formula & symmetry & theory & result \\
\hline
Mn$_{4}$RhS$_{8}$ & C2/m & ML-r2SCAN meta-GGA & average acoustic velocity 3.37 km s⁻¹ \\
PdPTe$_{4}$ & P2/m & ML-r²SCAN+rVV10 & interband ε$_{2}$ at 2 eV 23.8 \\
Al$_{5}$Cu$_{3}$Ag$_{15}$Pt & Cmce & ML-r2SCAN meta-GGA & interband ε$_{2}$ at 1 eV 32.2 \\
P63/mmc MoSe2(0001) on Fm-3m PbS(110) & - & ML-r²SCAN+rVV10 with HSE06 band edges & conduction band offset E$_{c}$(MoSe$_{2}$) − E$_{c}$(PbS) 0.30 eV \\